Neural-network predictions for materials that may not exist (not first-principles results).

Task: estimate the ML-r2SCAN+rVV10 with HSE06 band edges result for R-3 ZnSnF6(01-12) on P42/mnm Bi2MgO6(101).
Answer: VBM of ZnSnF<sub>6</sub> relative to Bi<sub>2</sub>MgO<sub>6</sub> -2.29 eV

Q: What does ML-r2SCAN+rVV10 with HSE06 band edges give for Pnma BaI2(100) on P-3m1 SnSe2(0001)?
A: The VBM of BaI<sub>2</sub> relative to SnSe<sub>2</sub> is -0.34 eV.